Estimated by a model fitted to DFT

Crystal, Theory, Remark, Work of separation W_sep [J/m^2]
film of Al (111) on Ba2TiO4 (001), ML-estimated r2SCAN+rVV10, this method failed a lab check: work of separation, 0.8
Pnma CoB(210) on Pm-3m YMg(110), ML-estimated r2SCAN+rVV10, -, 3.4
film of Nb3Ge (110) on RbCaF3 (110), ML-estimated r2SCAN+rVV10, this method failed a lab check: work of separation, 1
film of ZrTe2 (0001) on Cs2TeBr6 (111), ML-estimated r2SCAN+rVV10, this method failed a lab check: work of separation, 0.2
AgMg(110) on HfSiO4(101) (zircon structure), ML-estimated r2SCAN+rVV10, this method failed a lab check: a work of adhesion's change between two substrates, 1.4
film of Ta (110) on Ca3GeO (121), ML-estimated r2SCAN+rVV10, this method failed a lab check: work of separation, 1.2
film of Hf (10-11) on hexagonal Co (10-10), ML-estimated r2SCAN+rVV10, -, 4.5
Pm-3m MgPd(100) on P4/nmm Bi2OS2(001), ML-estimated r2SCAN+rVV10, this method failed a lab check: work of separation, 1.2
P6/mmm ScB2(0001) on P-3m1 Ag2BaS2(0001), ML-estimated r2SCAN+rVV10, this method failed a lab check: work of separation, 1.9
film of AuSn (10-11) on Sr (10-10), ML-estimated r2SCAN+rVV10, -, 2.1
P4/nmm TaMoN(001) on P3221 CaIr2P2(10-10), ML-estimated r2SCAN+rVV10, this method failed a lab check: work of separation, 1.5
film of B2O3 (01-11) on GaSb (110), ML-estimated r2SCAN+rVV10, -, 0.2
film of AgI (110) on MgF2 (110), ML-estimated r2SCAN+rVV10, -, 0.4
film of ScB2 (0001) on RbDyO2 (10-14), ML-estimated r2SCAN+rVV10, this method failed a lab check: work of separation, 1.7
P21/c As2Se3(010) on I-42m Cu2CdGeTe4(110), ML-estimated r2SCAN+rVV10, -, 0.4
film of RbTmO2 (0001) on NaLuS2 (0001), ML-estimated r2SCAN+rVV10, -, 1.2
film of TiSi (001) on HfMo2 (100), ML-estimated r2SCAN+rVV10, -, 3.9
Sb (0001) in contact with TaB (101), ML-estimated r2SCAN+rVV10, "this method has passed no lab check, and failed one on pairs that react", 1.6
P42/mnm IrO2(101) on Pm-3m HoTl(110), ML-estimated r2SCAN+rVV10, -, 3.9
Fm-3m Cu(100) on P-3m1 SnS2(0001), ML-estimated r2SCAN+rVV10, this method failed a lab check: work of separation, 1.4
Ni(111) on Ti-ended Ti3SiC2(0001) (312 MAX structure), ML-estimated r2SCAN+rVV10, "this method has passed no lab check, and failed one on pairs that react", 5.3
film of SnF3 (110) on MgSe2 (110), ML-estimated r2SCAN+rVV10, -, 1.1
film of PaIr3 (100) on TmTl (100), ML-estimated r2SCAN+rVV10, -, 4.5
P42/n Zr3Si(100) on I41/amd TiO2(112), ML-estimated r2SCAN+rVV10, this method failed a lab check: work of separation, 2.3
film of Y2C (10-14) on MnPt (001), ML-estimated r2SCAN+rVV10, -, 2.9
film of Au (110) on TiTc (110), ML-estimated r2SCAN+rVV10, -, 3.3
film of BaSrTi2O6 (110) [perovskite (100)] on Rb2Se (110), ML-estimated r2SCAN+rVV10, -, 0.6
film of TiB (001) on DyNiSb (110), ML-estimated r2SCAN+rVV10, this method failed a lab check: work of separation, 2.9
Fd-3m YPt2(111) on Pm-3m ZrRu(111), ML-estimated r2SCAN+rVV10, -, 3.6
film of YbIn (100) on Hf3Ge (110), ML-estimated r2SCAN+rVV10, -, 3.2
film of Co2Si (101) on MgTa2O6 (101), ML-estimated r2SCAN+rVV10, this method failed a lab check: work of separation, 1.4
film of Y3TaO7 (110) on Sc2O2S (0001), ML-estimated r2SCAN+rVV10, -, 2.1